Estimated by a model fitted to DFT

Task: estimate the estimated r2SCAN+rVV10 result for F-43m ZnTe(110) on Imma NiFe2O4(100) [spinel (110)].
Answer: work of interfacial separation 1.2 J/m2